Compound; Theory; Remark; Valence band offset ΔE_v (positive if lower in the second layer) [eV]
interface of β-AlInxGa1−xO3 (x = 0.25) with β-Al1.25In0.5Ga0.25O3, coherently strained to (001)-oriented β-Ga2O3; an ML model of a dielectric-dependent hybrid with spin–orbit coupling; this method failed a lab check; 0.0
La0.5Bi0.5InO3/SrHf0.5Sn0.5O3 on Ba0.5Sr0.5TiO3(001); an ML model of a dielectric-dependent hybrid with spin–orbit coupling; this method failed a lab check; 1.4
interface of β-AlGaO3 with β-(InxGa1−x)2O3 (x = 0.125), coherently strained to (010)-oriented β-AlGaO3; an ML model of a dielectric-dependent hybrid with spin–orbit coupling; this method failed a lab check; 0.0
interface of AgTaO3 with CaZrO3, coherently strained to (001)-oriented BaTiO3; an ML model of a dielectric-dependent hybrid with spin–orbit coupling; this method failed a lab check; 1.0
interface of SrHfxTi1−xO3 (x = 0.75) with Ba0.5Pb0.5Zr0.75Hf0.25O3, coherently strained to (001)-oriented BaSn0.5Ge0.5O3; an ML model of a dielectric-dependent hybrid with spin–orbit coupling; this method failed a lab check; -0.8
interface of NaTaxNb1−xO3 (x = 0.25) with SrZrxTi1−xO3 (x = 0.25), coherently strained to (001)-oriented GdScO3; an ML model of a dielectric-dependent hybrid with spin–orbit coupling; this method failed a lab check; 0.0
interface of BaHfxSn1−xO3 (x = 0.25) with BaSnO3, coherently strained to (001)-oriented Na0.5Ag0.5TaO3; an ML model of a dielectric-dependent hybrid with spin–orbit coupling; this method failed a lab check; 0.1
interface of SrSnO3 with KxAg1−xNbO3 (x = 0.5), coherently strained to (001)-oriented KNbO3; an ML model of a dielectric-dependent hybrid with spin–orbit coupling; this method failed a lab check; -1.0
SrSnO3/KTa0.25Sb0.75O3 on PbSnO3(001); an ML model of a dielectric-dependent hybrid with spin–orbit coupling; this method failed a lab check; -0.3
interface of KTaO3 with BaZrxTi1−xO3 (x = 0.75), coherently strained to (001)-oriented SrTiO3; an ML model of a dielectric-dependent hybrid with spin–orbit coupling; this method failed a lab check; -0.1
interface of LaAlO3 with BaxCa1−xSnO3 (x = 0.5), coherently strained to (001)-oriented SrTiO3; an ML model of a dielectric-dependent hybrid with spin–orbit coupling; this method failed a lab check; 0.7
interface of LaLuO3 with SrHfO3, coherently strained to (001)-oriented PbZr0.5Ti0.5O3; an ML model of a dielectric-dependent hybrid with spin–orbit coupling; this method failed a lab check; 0.9
interface of KxAg1−xTaO3 (x = 0.5) with LaAlxY1−xO3 (x = 0.75), coherently strained to (001)-oriented PbGeO3; an ML model of a dielectric-dependent hybrid with spin–orbit coupling; this method failed a lab check; 0.3
interface of PbTiO3 with PbGeO3, coherently strained to (001)-oriented PbGeO3; an ML model of a dielectric-dependent hybrid with spin–orbit coupling; this method failed a lab check; 0.4
interface of La0.5Y0.5Al0.25Sc0.75O3 with LaScxY1−xO3 (x = 0.75), coherently strained to (001)-oriented K0.5Ag0.5NbO3; an ML model of a dielectric-dependent hybrid with spin–orbit coupling; this method failed a lab check; 0.0
interface of PbZrxGe1−xO3 (x = 0.5) with SrHfO3, coherently strained to (001)-oriented LSAT; an ML model of a dielectric-dependent hybrid with spin–orbit coupling; this method failed a lab check; 1.2
interface of β-Al0.25In0.25Ga1.5O3 with β-(AlxGa1−x)2O3 (x = 0.625), coherently strained to (010)-oriented β-Ga2O3; an ML model of a dielectric-dependent hybrid with spin–orbit coupling; this method failed a lab check; 0.1
interface of YAlxSc1−xO3 (x = 0.5) with KNbxSb1−xO3 (x = 0.5), coherently strained to (001)-oriented Na0.5Ag0.5SbO3; an ML model of a dielectric-dependent hybrid with spin–orbit coupling; this method failed a lab check; 0.3
interface of SrSnO3 with SrGeO3, coherently strained to (001)-oriented PbSnO3; an ML model of a dielectric-dependent hybrid with spin–orbit coupling; this method failed a lab check; -0.8
PbTi0.25Ge0.75O3/NaSbO3 on LaScO3(001); an ML model of a dielectric-dependent hybrid with spin–orbit coupling; this method failed a lab check; 1.3
Ba0.5Ca0.5HfO3/Ca0.5Pb0.5SnO3 on CaTiO3(001); an ML model of a dielectric-dependent hybrid with spin–orbit coupling; this method failed a lab check; -1.2
β-Al0.75Ga1.25O3/β-Al1.25In0.25Ga0.5O3 on β-Al0.75In0.5Ga0.75O3(001); an ML model of a dielectric-dependent hybrid with spin–orbit coupling; this method failed a lab check; 0.2
interface of La0.5Y0.5Al0.25In0.75O3 with KxNa1−xTaO3 (x = 0.5), coherently strained to (001)-oriented PrScO3; an ML model of a dielectric-dependent hybrid with spin–orbit coupling; this method failed a lab check; 0.1
interface of BaxPb1−xSnO3 (x = 0.5) with BaxSr1−xZrO3 (x = 0.5), coherently strained to (001)-oriented LaScO3; an ML model of a dielectric-dependent hybrid with spin–orbit coupling; this method failed a lab check; 0.5